Output of a DFT surrogate (not simulated directly)

[ML-r2SCAN+rVV10 with HSE06 band edges] orthorhombic Ba3P4(010) contacted by α-Al(111) (remark: this method failed a lab check): Schottky barrier height for electrons = 0.45 eV
[ML-r2SCAN+rVV10 with HSE06 band edges] Fm-3m Pd(110) on P21/m PdSe3(001) (remark: this method failed a lab check): Schottky barrier height for electrons = 0.43 eV
[ML-r2SCAN+rVV10 with HSE06 band edges] Fm-3m NdS(100) on C2/c ZrMo2O8(001) (remark: this method failed a lab check; 4f levels left out): Schottky barrier height for electrons = 0.42 eV
[ML-r2SCAN+rVV10 with HSE06 band edges] rhombohedral ZnPdF6(0001) contacted by CsCl-type PrCd(110) (remark: this method failed a lab check; 4f levels left out): Schottky barrier height for electrons = 0.43 eV